Estimates for ideal, clean interfaces

orthorhombic Zr3AlN(010)/trigonal Ti2O(0001)
functional: ML-r2SCAN+rVV10
interface separation energy: 3.8 J m⁻²